Approximate values from a learned model (not first-principles results)

Within ML-DFT (r2SCAN), Y4Sc6Si7PtC2 (space group P63/mmc, no. 194) is found to have an enthalpy of formation of -0.9 eV atom⁻¹.